Surrogate-model predictions

Within ML-r2SCAN+rVV10, the Zr3Al3C5(0001)/Bi2O2Te(112) interface (remark: this method failed a lab check: work of separation) is found to have a separation work of 1.7 J/m2.
the Gd2BiO2(103)/HfSiO4(110) interface was studied in ML-r2SCAN+rVV10 (remark: this method failed a lab check: work of separation), where its separation work equals 1 J/m2.
the Cs(100)/bcc W(100) interface was studied in ML-r2SCAN+rVV10, where its separation work equals 0.9 J/m2.
Within ML-r2SCAN+rVV10, the Ti2O3(01-12)/TaSb2(20-1) interface is found to have a separation work of 1.4 J/m2.
Within ML-r2SCAN+rVV10, Pnma NiGe(101) on Pm-3m CuAu3(110) is found to have a separation work of 2.5 J/m2.
Within ML-r2SCAN+rVV10, the FeCo(110)/BaH2(100) interface (remark: this method failed a lab check: work of separation) is found to have a separation work of 1.7 J/m2.
Within ML-r2SCAN+rVV10, the Fe3Al2Si4(010)/cubic CdS(110) interface (remark: this method failed a lab check: work of separation) is found to have a separation work of 1.7 J/m2.
Within ML-r2SCAN+rVV10, P4/mmm FeNi(001) on Fm-3m Ag(111) is found to have a separation work of 2.8 J/m2.
Within ML-r2SCAN+rVV10, Pbcn CaB2O4(001) on C2/m SrBi2O4(100) is found to have a separation work of 0.3 J/m2.
the FeNi3(100)/NbTe2(10-1) interface was studied in ML-r2SCAN+rVV10, where its separation work equals 2.1 J/m2.
Within ML-r2SCAN+rVV10, P-421c Pd4S(110) on Cmcm Ta3N5(001) (remark: this method failed a lab check: work of separation) is found to have a separation work of 2.4 J/m2.
the MgCu2(110)/Ca4Bi2O(001) interface was studied in ML-r2SCAN+rVV10 (remark: this method failed a lab check: work of separation), where its separation work equals 1.3 J/m2.
Within ML-r2SCAN+rVV10, the HfO2(010) (Pbca)/Zn2PN3(100) interface is found to have a separation work of 3 J/m2.
the CuS2(100)/PdHg(101) interface was studied in ML-r2SCAN+rVV10, where its separation work equals 1.1 J/m2.
the BiTi8O7(010)/Cu2O(111) interface was studied in ML-r2SCAN+rVV10 (remark: this method failed a lab check: work of separation), where its separation work equals 1.7 J/m2.
Within ML-r2SCAN+rVV10, the YGe3(001)/NiSb(10-10) interface is found to have a separation work of 1.2 J/m2.